Rough figures, taken from calculations and perturbed at random

approximate HSE06 gives Fe at a site normally held by Ga in the first coordination shell of Ge on the Ga sublattice in β-Ga2O3 a transition level above valence band (+2/+1) of 0.05 eV. approximate HSE06 gives N on the O sublattice adjacent to one Cu atom in an interstitial position in α-Al2O3 (remark: N_O–Cu_i(+5) may not be converged) a +5/+3 level relative to the VBM of 0.09 eV. approximate HSE06 predicts that the nearest-neighbour configuration of one Sc atom in place of a host Ga atom and a single N vacancy in wurtzite GaN has a 0/-1 level, VBM-referenced of 3.19 eV. approximate HSE06 predicts that interstitial H beside F replacing an O atom in wurtzite ZnO (P63mc) (remark: F_O–H_i(+2) is lower with its parts further apart) has a +2/0 level, VBM-referenced of 2.69 eV. approximate HSE06 predicts that a complex of F at a site normally held by O and the O monovacancy at nearest-neighbour separation in MgO (Fm-3m) (remark: at or just beyond a band edge in HSE06) has a +1/0 thermodynamic level (from VBM) of 6.36 eV. approximate HSE06 gives Ge substituting for Si paired with substitutional Al on the Si site at nearest-neighbour distance in α-quartz SiO2 a transition level above valence band (0/-1) of 1.19 eV. approximate HSE06 predicts that the nearest-neighbour pair of Ga at a site normally held by In and Al substituting for In in cubic In2O3 has a ε(+1/0) − E_V of 0.28 eV. approximate HSE06 gives a vacancy on the O sublattice immediately neighbouring Mg occupying one Hf site in polar orthorhombic HfO2 a 0/-1 charge-state transition energy above the VBM of 4.87 eV.